Approximate values from a learned model for materials that may not exist (not first-principles results):

1L PtSe₂ in contact with Ni(110); ML-r2SCAN+rVV10; work per unit area to rigidly separate the interface: 1.88 J m-2
1L InSe in contact with HfSiS; ML-r2SCAN+rVV10; work per unit area to rigidly separate the interface: 0.30 J m-2